Values estimated by a neural network for known or invented materials (not calculations).

a-SiO2/(Pr,Sr)Ox/a-HfO2 (Pr:Sr = 75:25 in the interlayer)
functional: ML-r²SCAN
remark: a learned potential made the glass; this method failed a lab check; the HfO2 is largely crystalline
threshold shift: -0.80 V

interface of AlGaN (62.5% Al) with Mg0.1875Cd0.1875Zn0.625O on a (10−10) ZnO substrate
functional: ML-HSE06 + SOC
remark: this method failed a lab check
hole barrier from the first layer into the second: -0.2 eV

Ti2Sm2O5S2 (No. 139), Hf(Sm) center, under the most favorable growth conditions for the defect
functional: ML-r2SCAN with HSE06 band edges
remark: further charges may be stable
formation energy with Fermi level in mid gap: -0.2 eV

Pd2Cu2Mg5Dy2Ca3 (No. 12)
functional: ML-r²SCAN
bulk modulus: 46 GPa